However they are worded, all statements below give machine-learned estimates of the named method's results, not calculations or measurements. Some random noise has been added.

[estimated DFT-HSE06] The E<sub>bind</sub> for neutral pair from neutral constituents (> 0 is attractive) for a complex of Au incorporated on the Si sublattice and Te incorporated on the C sublattice (Au<sub>Si</sub>–Te<sub>C</sub>) in 3C-SiC is about 2.9 eV.
For reference, the estimated DFT-HSE06 pairing energy (neutral pair from neutral constituents, positive means attraction) for the complex formed by the niobium interstitial and the vanadium interstitial in cubic BAs (F-43m, No. 216) is 1.47 eV.
Entry for the Scᵢ-Vac_S associate in 2H-tungsten disulfide: estimated DFT-HSE06 E_b for neutral pair from neutral constituents (positive if bound) = about 1.47 eV.
The estimated DFT-HSE06 binding energy (positive if they attract) (between neutral defects) for Bi on O's site next to interstitial vanadium in rhombohedral LaAlO3 (R-3c) is 3.8 eV.
Question: For the C_O–H_O pair in cubic Y2O3, what is the binding energy E_b (neutral pair from neutral constituents, positive means attraction) in estimated DFT-HSE06? Answer: 0.9 eV.
Checked the estimated DFT-HSE06 binding energy (positive if they attract) (between neutral defects) for a Zn–Hf defect pair (Zn_i–Hf_i) in zinc-blende SiC and got 1.6 eV.
We consider a gold–nitrogen defect pair (Au_i–N_i) in zircon (ZrSiO4), for which the estimated DFT-HSE06 binding energy (positive if they attract) (between neutral defects) is 1.3 eV.
The binding energy Eb (positive if bound) for neutral pair from neutral constituents obtained with estimated DFT-HSE06 for the Nb interstitial complexed with Re substituting for Al (Nb_i–Re_Al) in theta-alumina is 4.2 eV.
